| Crystal | Symmetry | Case | Theory | Remark | Result |
|---|---|---|---|---|---|
| In0.3125Ga0.6875As/ZnSe0.9375Te0.0625 on InP(110) | - | - | ML-HSE06 with spin–orbit coupling | this method failed a lab check | electron barrier from the first layer into the second 0.43 eV |
| GaV$_3$N | Cmcm, No. 63 | neutral nitrogen vacancy, N-rich | ML-DFT (r2SCAN) | - | formation energy 3.43 eV |
| TiSiO$_4$ | P3$_1$21, No. 152 | (01$\bar{1}$2) surface plane | ML-DFT (r2SCAN) | - | ionization potential 7.97 eV |
| CdRbP | P6$_3$/mmc, No. 194 | nitrogen dopant on a phosphorus site, in the growth that favours it most | ML-r²SCAN+rVV10 with HSE06 band edges | further charges may be stable | formation energy with Fermi level in mid gap 2.18 eV |